Estimates from a network trained on simulations for known or invented materials (not simulated directly)

[ML-HSE] monoclinic Cr3 Na2 Nb1 Se8 [#10]: predicted Eg^SOC = 0.57 eV
[ML-HSE] tetragonal Bi4 Cd2 Cu1 In1 [#121]: predicted Eg^SOC = 0.00 eV
[ML-HSE] NbTaO5 [P-1]: predicted Eg^SOC = 4.05 eV
[ML-r²SCAN] tetragonal Fe4 P4 Y5 [#87]: predicted Eg^SOC = 0.00 eV
[ML-GW (G0W0 from HSE06)] tetragonal C1 O1 Zr2 [#141]: predicted Eg^SOC = 0.36 eV
[ML-r²SCAN] tetragonal Au3 Ru1 Y4 [#123]: predicted Eg^SOC = 0.00 eV
[ML-r²SCAN] monoclinic As3 C3 Hf4 V2 [#15]: predicted Eg^SOC = 0.00 eV
[ML-r²SCAN] tetragonal Ir3 Mg2 Pt1 Si4 [#115]: predicted Eg^SOC = 0.00 eV
[ML-HSE] orthorhombic Ca2 Hf1 O4 [#70]: predicted Eg^SOC = 5.05 eV
[ML-HSE] rhombohedral Bi10 Cu4 Rh1 [#160]: predicted Eg^SOC = 0.00 eV
[ML-r²SCAN] tetragonal Ru4 Sn6 Y1 [#121]: predicted Eg^SOC = 0.00 eV
[ML-HSE] monoclinic Ba1 N2 Si1 [#15]: predicted Eg^SOC = 3.61 eV